crystal, symmetry, method, result
Sr4ZrN4, No. 2, ML-GW (G₀W₀@r2SCAN), predicted lowest direct bandgap 2.21 eV
Cs2MnNi4Pt8Au9, No. 123, ML-r2SCAN+rVV10, cohesion energy 4.57 eV per atom
Sr9Hf6Fe2Co2Ni3, Pmm2, ML-r2SCAN meta-GGA, stiffness matrix element C11 70 GPa
V5B6, No. 38, ML-r2SCAN meta-GGA, stiffness matrix element C13 127 GPa
Na2MoCO6, No. 2, ML-r2SCAN+rVV10, largest local moment 0.59 Bohr magnetons
Ge2RuO6, No. 14, ML-r2SCAN meta-GGA, F_vib including zero-point energy at 100 K 78.4 meV per atom
Ba2CdHf2O7, No. 2, ML-r2SCAN meta-GGA, shear wave velocity 2.85 km s⁻¹
Na3CdSbO5, P-1, ML-r2SCAN shifted to the HSE06 gap, 589 nm birefringence 0.053
NFSi, No. 129, ML-r2SCAN+rVV10, ρ 3.14 g cm⁻³
Fe2NiCu3, No. 70, ML-r2SCAN meta-GGA, Fermi velocity vF (rms) 5.39 ×10⁵ m/s
SiGe2TeS8, No. 12, ML-r2SCAN+rVV10 shifted to the HSE06 gap, absorption coefficient at 589 nm from direct transitions 0.5 per μm
FrRaInPbF8, C2, ML-r2SCAN meta-GGA, e⁻ polaron binding energy 207 meV